* ZnS0.5Te0.5/In0.4375Ga0.5625As0.125P0.875 heterojunction, pseudomorphic on GaAs(001): ML-HSE06+SOC (remark: this method failed a lab check) band offset VBM(ZnS0.5Te0.5) − VBM(In0.4375Ga0.5625As0.125P0.875) 0.0 eV
* Si/Si0.15625Ge0.84375 heterojunction, pseudomorphic on Si(001): ML-HSE06+SOC (remark: this method failed a lab check) band offset VBM(Si) − VBM(Si0.15625Ge0.84375) -0.9 eV
* Zn0.1875Cd0.125Mg0.6875S/Zn0.1875Mg0.8125S0.5625Se0.4375 heterojunction, pseudomorphic on InP(001): ML-HSE06+SOC (remark: this method failed a lab check) band offset VBM(Zn0.1875Cd0.125Mg0.6875S) − VBM(Zn0.1875Mg0.8125S0.5625Se0.4375) -0.2 eV
* AlP0.875Sb0.125/Cd0.1875Mg0.8125S heterojunction, pseudomorphic on In0.8125Al0.1875As(001): ML-HSE06+SOC (remark: this method failed a lab check) band offset VBM(AlP0.875Sb0.125) − VBM(Cd0.1875Mg0.8125S) 1.8 eV